Throughout this document, values are a machine-learned model's estimates of what the named functional would produce, not calculations or measurements. Some random noise has been added.

The ML-HSE06 prediction for the defect-pair binding energy (all species neutral, positive for attraction) of Ru on the Si sublattice and the Nb-on-Si substitution side by side in SiGe, ordered as zinc blende (the real alloy is random) is about 1.2 eV.
Based on ML-HSE06, the pair binding energy for the nearest-neighbour configuration of the Cl interstitial and the Cl_i defect in Si (Fd-3m) (remark: all defects neutral) is estimated at about 0.6 eV.
Note that the ML-HSE06 incremental binding energy (separate cluster and interstitial minus the combined complex, all neutral) for an extra Ag atom between lattice sites trapped by the S3V complex in Ge (Fd-3m) is 2.4 eV.
Based on ML-HSE06, the vacancy-dopant cluster binding energy (amount by which the neutral cluster lies below all its isolated neutral parts) for a vacant site bordered by one As and three B in substitutional positions in germanium is estimated at 2.08 eV.
The total binding energy (fully separated minus clustered, neutral charge states throughout) that ML-HSE06 assigns to a single AlMg2V defect in Ge (Fd-3m) is about 3.1 eV.
